Approximate values from a learned model for real and hypothetical materials (not calculations).

When the (010) surface of FeReSi4 (space group Cmmm) is calculated with ML-r²SCAN, the workfunction is 4.70 eV.